Machine-learning estimates, not calculations

MgCl2 (0001)/PtF4 (010) by ML-r2SCAN+rVV10 → ideal work of separation 0.16 J/m2
Mo(110) on GaPO4(01−12) (berlinite structure) by ML-r2SCAN+rVV10 (remark: this method failed a lab check: a work of adhesion's change between two substrates) → ideal work of separation 1.77 J/m2
RuAl (110) in contact with Sc-ended ScB2 (0001) by ML-r2SCAN+rVV10 (remark: this method has passed no lab check, and failed one on pairs that react) → ideal work of separation 3.94 J/m2
Ta2B (211)/CaO (100) by ML-r2SCAN+rVV10 (remark: this method failed a lab check: work of separation) → ideal work of separation 1.13 J/m2
Be (10-11)/Nb2Se3 (10-1) by ML-r2SCAN+rVV10 → ideal work of separation 0.53 J/m2
C2/c Ba2ZnO3(001) on I4/m Ga2Te5(121) by ML-r2SCAN+rVV10 → ideal work of separation 1.12 J/m2
BiI3 (0001)/Sb2Te3 (0001) by ML-r2SCAN+rVV10 → ideal work of separation 0.26 J/m2
Zr5Ge3 (10-10)/NdPt2 (110) by ML-r2SCAN+rVV10 → ideal work of separation 4.06 J/m2
FeNi3 (110)/CsBr (110) by ML-r2SCAN+rVV10 (remark: this method failed a lab check: work of separation) → ideal work of separation 0.59 J/m2
TiAlN2 (001) [rock salt (100)]/MgGeP2 (001) by ML-r2SCAN+rVV10 (remark: this method failed a lab check: work of separation) → ideal work of separation 1.77 J/m2
Fm-3m LaH2(110) on Fm-3m CaO(100) by ML-r2SCAN+rVV10 (remark: this method failed a lab check: work of separation) → ideal work of separation 0.75 J/m2
TiN (100)/TiB (101) by ML-r2SCAN+rVV10 → ideal work of separation 3.06 J/m2